Approximate values from a learned model for known or invented materials:

ML-r2SCAN meta-GGA predicts that LaAg4Pt (F-43m, #216) has a volume of 20 Å^3/atom.